Estimates, from a fitted model

Columns: ML-estimated band gap [electronvolts]; ML-estimated linear thermal expansion coefficient [10⁻⁶/K]
Gd0.41Yb0.59VO4 = 3.57 4.3
MgPH3O5 = 7.44 15.7
Ba3Zn0.9Cu0.1N2O = 1.27 15.1
Ba3Fe12B2O28 = 1.63 9.7
Cd0.99B0.01Se = 1.76 3.7
LiNb0.3Ta0.7Se3 = 0.83 18.3
Tm0.8Sm0.2Cu3Te3 = 0.31 14.3
TlLaSe2 = 1.88 14.1
C0.2N0.8 = 4.62 38.7
Cl6Sn4S = 2.94 24.1
Ru0.9Ni0.1Se1.95 = 0.67 9.4
SnPt2S6 (C2/m, monoclinic) = 1.29 10.2
CoCuPtSc2Se7 = 0.52 12.1
Ge0.95Sn0.05Se = 1.12 14.2
Cu0.892In0.1Ga5.403Se7.605 = 1.90 9.6
Ba3As2(SeCl4)2 = 2.72 24.8